C4Mo3(011) slab (space group Immm) / ML-DFT-r2SCAN / workfunction 4.93 eV
I41/amd Sn(100)/I4/mmm Ca4Bi2O(001) interface / ML-r2SCAN+rVV10 with HSE06 band edges (remark: this method failed a lab check) / electron barrier height 0.91 eV
HoMn2O5 (space group Pbam) / ML-r2SCAN+U (remark: without LO-TO splitting) / ω_max(Γ) 725 1/cm
amorphous Ta2O5–TiO2 (80.2 mol% Ta2O5, 19.8 mol% TiO2) / ML-r2SCAN with HSE06's shift (remark: a learned potential made the glass; this method failed a lab check) / predicted E_Tauc 4.52 eV
CeF6Ni (space group Fm-3m) / ML-r2SCAN+U / hole eff. mass 8.2 m_e
IrP9Sb6Sr17 (space group Cmmm) / ML-DFT-PBEsol / bulk modulus K 41.3 GPa
LaMgO6SrTa (space group Pc), Se incorporated on the O sublattice / ML-DD-RSH-CAM (remark: further charges may be stable) / (+1/0) donor level above the valence band 2.43 eV
R3c BiFeO3(11-20) on F-43m ScAuSn(110) / ML-r2SCAN+rVV10 with HSE06 band edges / valence band offset (BiFeO3 relative to ScAuSn) -2.58 eV
Co2Ga5Ti (space group P-4m2) / ML-DFT-r2SCAN / E_f -0.25 eV atom⁻¹
LaMnGe (space group P-62m) / ML-r2SCAN, quasi-harmonic to first order / mean linear thermal expansion coefficient at room temperature from r2SCAN 13.5 ×10⁻⁶ K⁻¹
BBi3C2Tb2 (space group R-3m) / ML-DFT-r2SCAN (remark: without LO-TO splitting) / ω_max(Γ) 1428 1/cm
P42/mnm CrO2(100)/F-43m ZnSe(100) interface / ML-r2SCAN+rVV10 with HSE06 band edges (remark: this method failed a lab check) / electron barrier height 2.27 eV
ScRu in contact with AlSb(001) / ML-r2SCAN with HSE06 band edges (remark: this method failed a lab check) / electron barrier height 0.85 eV
film of Pb(001) on Sr-terminated orthorhombic perovskite-structured SrZrO3(101) / ML-r2SCAN+rVV10 with HSE06 band edges / electron barrier height 2.13 eV
MgO12SiY6 (space group R-3), temperature: 300 / ML-DFT-r2SCAN / lattice contribution to the thermal conductivity at room temperature (directional average, single isotope per element, r2SCAN + BTE) 6.2 W/m·K
CsGeS4Y (space group P21) / ML-DFT-r2SCAN / average electron effective mass 1.29 m_e